Estimated by a model fitted to DFT

| compound | functional | remark | result |
|---|---|---|---|
| TiAl-terminated antiperovskite-structured Ti3AlC (001)/Hf (0001) interface | ML-r²SCAN+rVV10 | this method has passed no lab check, and failed one on pairs that react | work of separation (WoS) 3.5 J/m² |
| film of tetragonal NbTe4 (100) on TaN (11-20) [P-62m] | ML-r²SCAN+rVV10 | - | work of interfacial separation 0.5 J/m² |
| film of cubic Laves phase HfMo2 (100) on tetragonal FePt (101) | ML-r²SCAN+rVV10 | - | work of interfacial separation 4 J/m² |
| P63/m Ti3Se4(11-20) on Pnma Co2Si(101) | ML-r²SCAN+rVV10 | - | work of interfacial separation 2.2 J/m² |
| film of γ′-Cu3Al (001) on cubic BaSnO3 (100) | ML-r²SCAN+rVV10 | this method failed a lab check: work of separation | work of interfacial separation 2.1 J/m² |
| P63/mmc Co(0001) on I41/amd Sn(110) | ML-r²SCAN+rVV10 | - | work of interfacial separation 2.4 J/m² |
| film of orthorhombic Ta3N5 (110) on trigonal Cs2PtC2 (10-10) | ML-r²SCAN+rVV10 | - | work of interfacial separation 0.8 J/m² |
| film of hcp Lu (0001) on α-Ga (111) | ML-r²SCAN+rVV10 | - | work of interfacial separation 2.9 J/m² |
| film of hexagonal Re (10-10) on orthorhombic BaPd (010) | ML-r²SCAN+rVV10 | - | work of interfacial separation 2.2 J/m² |
| film of tetragonal RbN3 (100) on orthorhombic Li2PdO2 (001) | ML-r²SCAN+rVV10 | - | work of interfacial separation 0.5 J/m² |
| film of orthorhombic CaTi2O4 (001) on tetragonal Nb5Ge3 (110) | ML-r²SCAN+rVV10 | - | work of interfacial separation 2.6 J/m² |
| film of fcc Co (111) on trigonal NiTe2 (0001) | ML-r²SCAN+rVV10 | - | work of interfacial separation 2.1 J/m² |
| film of tetragonal MnO2 (100) on tetragonal BaSe3 (100) | ML-r²SCAN+rVV10 | - | work of interfacial separation 0.8 J/m² |
| film of rhombohedral Bi (0001) on rhombohedral NaYS2 (0001) | ML-r²SCAN+rVV10 | this method failed a lab check: work of separation | work of interfacial separation 0.3 J/m² |
| film of cubic YPd3 (110) on cuprite Cu2O (110) | ML-r²SCAN+rVV10 | this method failed a lab check: work of separation | work of interfacial separation 2.9 J/m² |
| film of monoclinic Ga4GeO8 (20-1) on cubic Li2Te (111) | ML-r²SCAN+rVV10 | - | work of interfacial separation 0.6 J/m² |
| film of trigonal Sc2C (0001) on rhombohedral CaSnF6 (01-12) | ML-r²SCAN+rVV10 | this method failed a lab check: work of separation | work of interfacial separation 4.6 J/m² |
| film of monoclinic TiO (20-1) on cubic Yb (111) | ML-r²SCAN+rVV10 | - | work of interfacial separation 1.4 J/m² |
| film of cubic LuMg (100) on Pu2C3-type Y2C3 (100) | ML-r²SCAN+rVV10 | - | work of interfacial separation 2.6 J/m² |
| film of cubic Ta3Al2C (100) on pyrochlore Bi2Ru2O7 (100) | ML-r²SCAN+rVV10 | - | work of interfacial separation 4.2 J/m² |
| Nb(110) on RuO2(110) (rutile structure) | ML-r²SCAN+rVV10 | this method has passed no lab check, and failed one on pairs that react | work of separation (WoS) 4.5 J/m² |
| film of hexagonal Li3P (10-10) on orthorhombic GeS (100) | ML-r²SCAN+rVV10 | - | work of interfacial separation 0.5 J/m² |
| film of orthorhombic MgB7 (001) on rhombohedral CuInO2 (01-12) | ML-r²SCAN+rVV10 | - | work of interfacial separation 2.6 J/m² |
| film of cubic ScPt3 (100) on orthorhombic Pt3Ge2 (001) | ML-r²SCAN+rVV10 | - | work of interfacial separation 3 J/m² |